Machine-learning estimates, not calculations

Calculations on the complex formed by a Si dopant on an O site and a vacancy on the Be sublattice in wurtzite BeO with surrogate HSE06 (remark: shallow levels aren't counted) yield a transition level above valence band (+4/+2) of 1.56 eV. With surrogate HSE06, we obtain for the complex formed by a N dopant on an O site and a S dopant on an O site in zincite (ZnO) (remark: shallow levels aren't counted) a transition level above valence band (+3/+1) of 0.54 eV. Calculations on the complex formed by a Ba dopant on a Sn site and a Cl interstitial defect in rutile SnO2 (space group P42/mnm) with ML-estimated HSE06 (remark: shallow levels aren't counted) yield a transition level above valence band (+3/+2) of 0.09 eV. Calculations on B on Hf's site next to interstitial Be in HfO2 (space group Pca21) with ML-predicted HSE06 (remark: shallow levels aren't counted) yield a transition level above valence band (-1/-2) of 5.34 eV. Calculations on Ga on Hf's site next to Na on Zr's site in HfZrO4 (space group Pc) (an ordered alloy) with ML-HSE06 (remark: shallow levels aren't counted) yield a transition level above valence band (0/-1) of 1.03 eV. Calculations on the complex formed by a Lu dopant on a B site and a S dopant on a N site in c-BN with estimated HSE06 (remark: shallow levels aren't counted) yield a transition level above valence band (+2/+1) of 0.16 eV. With ML-HSE06, we obtain for the complex formed by a Fe dopant on an Al site and a Cr interstitial defect in wurtzite AlN (remark: shallow levels aren't counted) a transition level above valence band (+3/+2) of 0.41 eV. Calculations on Cl on O's site next to interstitial Mn in monoclinic ZrO2 (space group P21/c) with surrogate HSE06 (remark: shallow levels aren't counted) yield a transition level above valence band (+2/+1) of 3.28 eV.